Calculated results with some random noise added

Q: What does approximate HSE06 give for the C_Si-V_Si complex in c-Si?
A: The transition level above valence band (-1/-2) is 0.9 eV.

Task: estimate the approximate HSE06 result for the first-neighbour pair formed by a single Ca atom replacing Al and Ti on the Al sublattice in alpha-Al2O3.
Answer: transition level above valence band (+1/0) 0.61 eV

Q: What does approximate HSE06 give for a Nb_Hf substitution in baddeleyite-type HfO2?
A: The (+1/0) level measured from the valence band maximum is 3.79 eV.

Q: What does approximate HSE06 give for substitutional C on the S sublattice paired with Ta on the W site in 2H-WS2 (space group P63/mmc)?
A: The -1/-2 charge-state transition energy above the VBM is 1.33 eV.

Task: estimate the approximate HSE06 result for a complex of S on the P site and interstitial H in zinc-blende InP (space group F-43m).
Answer: ε(+2/0) above the valence band maximum 1.1 eV

Task: estimate the approximate HSE06 result for a vacancy of As next to interstitial H in zinc-blende AlAs.
Answer: ε(0/-1) above the valence band maximum 2.31 eV

Q: What does approximate HSE06 give for Si on the Hf site in hafnon (HfSiO4)?
A: The -1/-2 charge-state transition energy above the VBM is 5.09 eV.

Q: What does approximate HSE06 give for a nearest-neighbor pair of scandium at a hafnium site and a lanthanum atom occupying a zirconium site in HfZrO4 (space group Pc) (an ordered alloy) (remark: the host may rearrange around La_Zr–Sc_Hf(+1))?
A: The transition level above valence band (+1/0) is 0.66 eV.

Q: What does approximate HSE06 give for magnesium at an aluminum site next to a V_La vacancy in rhombohedral perovskite LaAlO3?
A: The position of the -3/-4 level above the VBM is 1.17 eV.

Q: What does approximate HSE06 give for a F_O substitution in orthorhombic Si2N2O?
A: The +1/-1 level, VBM-referenced is 4.06 eV.

Q: What does approximate HSE06 give for a complex of Al on the Ti sublattice and Mg at a site normally held by Ti at nearest-neighbour separation in tetragonal SrTiO3 (space group I4/mcm) (remark: sensitive to the host's soft mode; the perfect host can distort, which the reference lacks; the host may rearrange around Al_Ti–Mg_Ti(0))?
A: The position of the 0/-1 level above the VBM is 0.71 eV.

Task: estimate the approximate HSE06 result for P substituting for Ge beside As at a Ge site in germanium.
Answer: transition level above valence band (+2/+1) 0.74 eV

Q: What does approximate HSE06 give for a nearest-neighbor pair of Mg replacing an Al atom and substitutional Mg on the Al sublattice in wurtzite AlN?
A: The energy of the +1/0 transition above the valence band top is -0.17 eV.

Q: What does approximate HSE06 give for interstitial O in monoclinic ZrO2?
A: The ε(+2/0) above the valence band maximum is 0.98 eV.

Task: estimate the approximate HSE06 result for Al on Si's site next to P on Si's site in ZrSiO4 (space group I41/amd).
Answer: +1/0 charge-state transition energy above the VBM 0.34 eV

Q: What does approximate HSE06 give for the V_Zn defect and a single H interstitial on neighbouring sites in cubic ZnSe (remark: the host may rearrange around v_Zn–H_i(+1))?
A: The energy of the +1/-1 transition above the valence band top is 0.61 eV.

Task: estimate the approximate HSE06 result for the Al-on-Ti substitution next to the H_i defect in anatase (TiO2).
Answer: transition level above valence band (+1/0) 1.02 eV

Task: estimate the approximate HSE06 result for a complex of N in place of one O atom and a F atom at an interstitial site in alpha-quartz SiO2 (space group P3221) (remark: N_O–F_i can rearrange into a lower defect).
Answer: -1/-2 level relative to the VBM 4.55 eV